Formula & Symmetry & Functional & Mean lattice thermal conductivity with one isotope of each element at 300 K by the Boltzmann equation in r2SCAN [W/(m K)] \\
\hline
zinc tantalate (ZnTa$_2$O$_6$) & P$\bar{3}$1m & ML-r2SCAN meta-GGA & 3.3 \\